Estimated by a model fitted to DFT

compound	functional	remark	interfacial work of separation [J/m²]
I4/mcm Cr5B3(001) deposited on Fd-3m Ca2Ta2O7(100)	surrogate r2SCAN+rVV10	this method failed a lab check: work of separation	2.03
Pm-3n Nb3Te(100) deposited on Fd-3m HfMo2(100)	surrogate r2SCAN+rVV10	-	5.24
P-3m1 CaI2(0001) deposited on R-3m RbTmO2(0001)	surrogate r2SCAN+rVV10	-	0.16
P63/mmc MnAs(10-10) on Pm-3m HoMg(100)	surrogate r2SCAN+rVV10	-	2.66
Pm-3m NbRh3(110) deposited on Fm-3m CaS(100)	surrogate r2SCAN+rVV10	this method failed a lab check: work of separation	1.53
Fm-3m Rh(110) on P-3m1 Cs2PtC2(10-10)	surrogate r2SCAN+rVV10	this method failed a lab check: work of separation	0.8
interface between Ce(001) and PtSi(111) (MnP type)	surrogate r2SCAN+rVV10	this method has passed no lab check, and failed one on pairs that react	3.36
Pnnm Pd2B(101) deposited on Pmc2_1 AlInN2(100) [wurtzite (11-20)]	surrogate r2SCAN+rVV10	this method failed a lab check: work of separation	2.09
Pm-3m FeRh(110) deposited on Fm-3m CsF(100)	surrogate r2SCAN+rVV10	this method failed a lab check: work of separation	0.79
Pnma LaLuO3(100) deposited on Pm-3m BaSnO3(110)	surrogate r2SCAN+rVV10	-	2.98
Fm-3m LaN(100) deposited on I-42d CuInS2(101)	surrogate r2SCAN+rVV10	-	1.02
Pnna BiNbO4(010) deposited on Pnma BaBr2(001)	surrogate r2SCAN+rVV10	-	0.34